Surrogate-model predictions

Within ML-estimated HSE06, the Co-Ag pair (Co_{i}–Ag_{B}) in c-BN (remark: shallow levels aren't counted) is found to have a trap level E_t − E_v (+/0) of 1.66 eV.